formula, symmetry, system, functional, surface energy [J/m²]
Ge19Bi4Cl4, P-43n, (110) facet, ML-DFT-r2SCAN, 0.6
SrNi5Sb3, Cmcm, (151) facet, ML-DFT-r2SCAN, 1.0
La3Ir, Cmcm, (021) facet, ML-DFT-r2SCAN, 0.7
Gd12Sc2Te2Se3S21, P-1, (012) facet, ML-DFT-r2SCAN, 0.5
Na3ReO5, P21, (001) surface, ML-DFT-r2SCAN, 0.4
Sr6La3PdAu2, Pnma, (110) surface, ML-DFT-r2SCAN, 0.5
Ag16Al8B8SeS31, P1, (111) facet, ML-DFT-r2SCAN, 0.4
GeTaN2, P63/mmc, (10-10) facet, ML-DFT-r2SCAN, 1.2
BaSr2TiO5, Immm, (010) facet, ML-DFT-r2SCAN, 0.9
Mg2SrAs2, P-3m1, (0001) facet, ML-r2SCAN+rVV10, 0.8
Y7BiP5, Cmcm, (001) facet, ML-r2SCAN+rVV10, 1.2
VRbF6, Cm, (001) facet, ML-r2SCAN+U, 0.1
BaZnAlPN4, I-4, (102) facet, ML-DFT-r2SCAN, 1.3
Ta3Ti3Ge2Os6Pb6, Imma, (103) facet, ML-DFT-r2SCAN, 1.3
Fe3SbPd2Rh2, I4/mmm, (001) facet, ML-DFT-r2SCAN, 1.2
Sr3Ti4O12, P21, (001) facet, ML-DFT-r2SCAN, 0.9